amorphous Zr45La33B13Ta9 oxide / ML-r²SCAN+rVV10 (remark: a learned potential made the glass) / mass density (ρ) 5.80 g/cm³
amorphous Zn52Hf23Ga20Ge5 oxide / ML-r²SCAN+rVV10 (remark: a learned potential made the glass) / mass density (ρ) 6.51 g/cm³
a-Ga47S53 / ML-r²SCAN+rVV10 (remark: a learned potential made the glass) / mass density (ρ) 3.76 g/cm³
amorphous Co72Ta28 oxide / ML-r²SCAN+rVV10 (remark: a learned potential made the glass) / mass density (ρ) 6.65 g/cm³
a-Ge26Sb31Se26Te17 / ML-r²SCAN+rVV10 (remark: a learned potential made the glass) / mass density (ρ) 5.42 g/cm³
a-Si0.59Zr0.31La0.1OxNy (N/(N+O) = 0.59) / ML-r²SCAN+rVV10 (remark: a learned potential made the glass) / mass density (ρ) 4.24 g/cm³
amorphous Sn47Te41Se12 / ML-r²SCAN+rVV10 (remark: a learned potential made the glass) / mass density (ρ) 5.80 g/cm³
a-Ge12Sn44Te44 / ML-r²SCAN+rVV10 (remark: a learned potential made the glass) / mass density (ρ) 5.84 g/cm³
Al10Co78Zr12 metallic glass / ML-r²SCAN (remark: a learned potential made the glass) / mass density (ρ) 7.92 g/cm³
amorphous La63Ta31Hf6 oxide / ML-r²SCAN+rVV10 (remark: a learned potential made the glass) / mass density (ρ) 7.10 g/cm³
a-Ti0.6P0.32Ba0.08O2.08 / ML-r²SCAN+rVV10 (remark: a learned potential made the glass) / mass density (ρ) 3.52 g/cm³
amorphous Hf83Ta12Zr5 oxide / ML-r²SCAN+rVV10 (remark: a learned potential made the glass) / mass density (ρ) 9.17 g/cm³